Machine-learning estimates, not calculations

Compound & Symmetry & Case & Theory & Result \\
\hline
monoclinic HfO2 & P21/c & Br on the O site next to interstitial Ni & ML-predicted HSE06 & pair binding energy at total charge -3 0.63 eV \\
h-BN & P63/mmc & 1NN complex of one Mg atom in place of a host B atom with the B monovacancy & ML-estimated HSE06 & binding energy of the complex formed via Mg_B(-1) + v_B(-2) → Mg_B–v_B(-3) 0.4 eV \\
β-Ga2O3 & C2/m & Mg_Ga-C_i complex & ML-estimated HSE06 & binding energy for Mg_Ga(-1) + C_i(+2) → Mg_Ga–C_i(+1) 1.18 eV \\
rutile SnO2 & - & Ca_Sn-Te_O pair & ML-estimated HSE06 & energy lowering upon pairing, Ca_Sn(-2) + Te_O(0) → Ca_Sn–Te_O(-2) 0.55 eV \\
4H-SiC & - & complex of the Te-on-Si substitution and one Cl atom in place of a host C atom at nearest-neighbour separation & ML-HSE06 & Fermi-level-dependent binding energy at mid-gap -0.33 eV \\
alpha-quartz SiO2 & - & Te on the O sublattice immediately neighbouring the Li_i defect & ML-HSE06 & pair binding energy (Te_O(+1) + Li_i(+1) → Te_O–Li_i(+2)) -0.69 eV \\
bixbyite In2O3 & - & Sc on In's site next to interstitial Li & ML-estimated HSE06 & complex binding energy for total charge +1 0.1 eV \\
rutile GeO2 & P42/mnm & Be at an interstitial site immediately neighbouring Sb substituting for Ge & ML-estimated HSE06 & binding energy for E_F pinned at mid-gap -0.83 eV \\
diamond & - & O on C's site next to interstitial Na & estimated HSE06 & charge-conserving binding energy for O_C(+1) + Na_i(+1) → O_C–Na_i(+2) -0.11 eV \\
2H-MoS2 & - & Ni occupying one Mo site next to one Zr atom in place of a host Mo atom & surrogate HSE06 & E_B (neutral) 0.4 eV \\
bixbyite Y2O3 & - & F on O's site next to Ta on Y's site & surrogate HSE06 & energy released by the reaction F_O(-1) + Ta_Y(-1) → F_O–Ta_Y(-2) 0.39 eV \\
diamond cubic Si & Fd-3m & nearest-neighbor pair of interstitial Li and interstitial F & ML-HSE06 & binding energy in the neutral charge state 1.57 eV \\
wurtzite GaN & P63mc & As-on-N substitution with a single F interstitial as its nearest neighbour & ML-estimated HSE06 & complex binding energy, As_N(+1) + F_i(+1) + h⁺ → As_N–F_i(+3) 1.68 eV \\
beta-Si3N4 & - & Ta on Si's site next to interstitial Mn & ML-HSE06 & binding energy for Ta_Si(+1) + Mn_i(0) → Ta_Si–Mn_i(+1) 0.83 eV \\
HfZrO4 & Pc & complex of the Ca_Zr substitutional defect and one La atom in place of a host Hf atom at nearest-neighbour separation, an ordered alloy & ML-predicted HSE06 & binding energy of the pair in charge state -1 0.44 eV \\
zinc-blende GaAs & F-43m & Be in place of one Ga atom paired with an Y_Ga substitution & ML-HSE06 & binding energy (attraction positive) for Be_Ga(-1) + Y_Ga(0) → Be_Ga–Y_Ga(-1) 0.13 eV \\
zinc-blende GaP & - & Si occupying one Ga site in the first coordination shell of a single Al atom replacing Ga & surrogate HSE06 & pair binding energy (Al_Ga(0) + Si_Ga(+1) → Al_Ga–Si_Ga(+1)) 0 eV \\
monoclinic ZrO2 & - & P atom occupying an O site next to Sn on the Zr site & estimated HSE06 & energy released by the reaction P_O(-1) + Sn_Zr(0) → P_O–Sn_Zr(-1) 0.79 eV \\
zinc-blende BAs & - & nearest-neighbour pair of one Cl atom in place of a host As atom and the F interstitial & ML-predicted HSE06 & association energy for Cl_As(0) + F_i(-1) → Cl_As–F_i(-1) 0.94 eV \\
wurtzite AlN & P63mc & complex of an In atom occupying an Al site and Ti replacing an Al atom & ML-estimated HSE06 & charge-neutral pair binding energy 0.03 eV \\